Machine-learning estimates, not calculations

Task: estimate the estimated HSE06 result for Sr on Hf's site next to interstitial Li in HfO2 [Pca21].
Answer: binding energy of the complex (neutral defects, isolated defects minus complex) 4.72 eV

Q: What does surrogate HSE06 give for an antimony-on-carbon substitution next to a silicon-site vacancy in 4H-SiC?
A: The binding energy of the complex (Fermi level at the conduction band minimum, isolated defects minus complex) is 4.65 eV.

Q: What does estimated HSE06 give for Sc on Ga's site next to interstitial Ni in zinc-blende GaAs [F-43m]?
A: The binding energy of the complex (Fermi level in the middle of the gap, isolated defects minus complex) is 0.19 eV.

Task: estimate the surrogate HSE06 result for interstitial Co next to interstitial Co in diamond cubic Si [Fd-3m].
Answer: binding energy of the complex (Fermi level at the valence band maximum, isolated defects minus complex) -0.26 eV

Q: What does ML-predicted HSE06 give for a lanthanum-on-zirconium substitution next to a manganese interstitial in monoclinic ZrO2?
A: The binding energy of the complex (La_Zr[-] + Mn_i[0] ⇌ (La_Zr-Mn_i)[-], isolated defects minus complex) is 0.25 eV.

Task: estimate the ML-HSE06 result for a lithium-on-magnesium substitution next to a nitrogen-on-oxygen substitution in rock-salt MgO.
Answer: binding energy of the complex (Li_Mg[0] + N_O[4+] ⇌ (Li_Mg-N_O)[4+], isolated defects minus complex) 2.52 eV

Task: estimate the ML-predicted HSE06 result for a hafnium-on-aluminum substitution next to a lutetium-on-aluminum substitution in wurtzite AlN.
Answer: binding energy of the complex (Fermi level in the middle of the gap, isolated defects minus complex) 0.01 eV

Q: What does ML-HSE06 give for Sb on Ge's site next to interstitial C in alpha-quartz GeO2 [P3121]?
A: The binding energy of the complex (Sb_Ge[+] + C_i[0] ⇌ (Sb_Ge-C_i)[+], isolated defects minus complex) is 0.71 eV.

Task: estimate the estimated HSE06 result for germanium at a substitutional site next to a beryllium interstitial in C [Fd-3m, No. 227].
Answer: binding energy of the complex (Ge_C[0] + Be_i[+] ⇌ (Ge_C-Be_i)[+], isolated defects minus complex) -0.12 eV

Q: What does ML-estimated HSE06 give for a carbon-on-zinc substitution next to a titanium-on-zinc substitution in wurtzite ZnO?
A: The binding energy of the complex (C_Zn[0] + Ti_Zn[2+] ⇌ (C_Zn-Ti_Zn)[2+], isolated defects minus complex) is 0.74 eV.

Task: estimate the ML-predicted HSE06 result for Ta on Ga's site next to Y on In's site in InGaZnO4 [P2/m] (an ordered alloy).
Answer: binding energy of the complex (neutral defects, isolated defects minus complex) 0.14 eV

Q: What does ML-predicted HSE06 give for Ca on Al's site next to Sc on Al's site in zinc-blende AlAs [F-43m]?
A: The binding energy of the complex (Ca_Al[0] + Sc_Al[0] ⇌ (Ca_Al-Sc_Al)[0], isolated defects minus complex) is 0.02 eV.

Task: estimate the surrogate HSE06 result for a sulfur-on-oxygen substitution next to a tellurium-on-oxygen substitution in corundum (Al2O3).
Answer: binding energy of the complex (Fermi level at the valence band maximum, isolated defects minus complex) -1.71 eV

Q: What does ML-HSE06 give for Al on Y's site next to C on O's site in cubic Y2O3 [Ia-3]?
A: The binding energy of the complex (neutral defects, isolated defects minus complex) is 1.39 eV.

Q: What does surrogate HSE06 give for a hafnium-on-zinc substitution next to a lithium-on-zinc substitution in zinc-blende ZnS [F-43m, No. 216]?
A: The binding energy of the complex (Fermi level in the middle of the gap, isolated defects minus complex) is 0.92 eV.

Task: estimate the ML-estimated HSE06 result for Sr on Ga's site next to a vacancy of Ga in zinc-blende GaP [F-43m].
Answer: binding energy of the complex (Sr_Ga[-] + V_Ga[2-] ⇌ (Sr_Ga-V_Ga)[3-], isolated defects minus complex) 0.19 eV

Q: What does estimated HSE06 give for a germanium-on-silicon substitution next to a lithium interstitial in α-quartz SiO2 [P3221, No. 154]?
A: The binding energy of the complex (Ge_Si[0] + Li_i[+] ⇌ (Ge_Si-Li_i)[+], isolated defects minus complex) is 0.02 eV.

Task: estimate the ML-estimated HSE06 result for a copper interstitial next to a hydrogen interstitial in 2H-WSe2.
Answer: binding energy of the complex (Cu_i[+] + H_i[+] ⇌ (Cu_i-H_i)[2+], isolated defects minus complex) -0.32 eV

Q: What does ML-HSE06 give for Be on Hf's site next to a vacancy of O in HfZrO4 [Pc] (an ordered alloy)?
A: The binding energy of the complex (Be_Hf[0] + V_O[2+] ⇌ (Be_Hf-V_O)[2+], isolated defects minus complex) is 1.82 eV.

Task: estimate the ML-HSE06 result for a cadmium-on-gallium substitution next to a titanium-on-gallium substitution in β-Ga2O3 [C2/m, No. 12].
Answer: binding energy of the complex (Cd_Ga[-] + Ti_Ga[+] ⇌ (Cd_Ga-Ti_Ga)[0], isolated defects minus complex) 0.62 eV

Q: What does ML-predicted HSE06 give for a beryllium-on-indium substitution next to a strontium-on-indium substitution in bixbyite In2O3 [Ia-3, No. 206]?
A: The binding energy of the complex (Be_In[-] + Sr_In[-] ⇌ (Be_In-Sr_In)[2-], isolated defects minus complex) is 0 eV.

Q: What does surrogate HSE06 give for an yttrium-on-strontium substitution next to a carbon interstitial in tetragonal SrTiO3 [I4/mcm, No. 140]?
A: The binding energy of the complex (Y_Sr[+] + C_i[+] ⇌ (Y_Sr-C_i)[2+], isolated defects minus complex) is 0.14 eV.

Q: What does ML-HSE06 give for a calcium-on-gallium substitution next to a lanthanum-on-gallium substitution in hexagonal GaN?
A: The binding energy of the complex (Fermi level at the valence band maximum, isolated defects minus complex) is 0.23 eV.

Task: estimate the surrogate HSE06 result for a gallium-on-oxygen substitution next to a niobium-on-lanthanum substitution in A-La2O3.
Answer: binding energy of the complex (neutral defects, isolated defects minus complex) 2.44 eV

Task: estimate the ML-estimated HSE06 result for an arsenic-on-silicon substitution next to a chromium-on-germanium substitution in zinc-blende SiGe (an ordered alloy).
Answer: binding energy of the complex (neutral defects, isolated defects minus complex) 0.49 eV

Q: What does ML-estimated HSE06 give for an aluminum-on-molybdenum substitution next to a strontium-on-molybdenum substitution in 2H-MoS2?
A: The binding energy of the complex (Fermi level at the conduction band minimum, isolated defects minus complex) is -0.76 eV.

Task: estimate the ML-predicted HSE06 result for Ga on Si's site next to interstitial H in HfSiO4 [I41/amd].
Answer: binding energy of the complex (Ga_Si[-] + H_i[-] ⇌ (Ga_Si-H_i)[2-], isolated defects minus complex) -0.13 eV

Q: What does ML-HSE06 give for a carbon-on-beryllium substitution next to an iodine-on-oxygen substitution in α-BeO?
A: The binding energy of the complex (Fermi level at the valence band maximum, isolated defects minus complex) is -1.17 eV.

Task: estimate the surrogate HSE06 result for an aluminum-on-gallium substitution next to a silicon-on-antimony substitution in zinc-blende GaSb.
Answer: binding energy of the complex (Al_Ga[0] + Si_Sb[-] ⇌ (Al_Ga-Si_Sb)[-], isolated defects minus complex) 0.01 eV

Q: What does surrogate HSE06 give for a nitrogen-on-oxygen substitution next to an oxygen-site vacancy in cuprite Cu2O?
A: The binding energy of the complex (N_O[-] + V_O[0] ⇌ (N_O-V_O)[-], isolated defects minus complex) is 0 eV.

Task: estimate the ML-estimated HSE06 result for bismuth at a substitutional site next to a nitrogen interstitial in alpha-Ge.
Answer: binding energy of the complex (Fermi level at the conduction band minimum, isolated defects minus complex) 0.75 eV

Q: What does ML-HSE06 give for an iron-on-silicon substitution next to a chlorine interstitial in ZrSiO4 [I41/amd, No. 141]?
A: The binding energy of the complex (neutral defects, isolated defects minus complex) is 2.78 eV.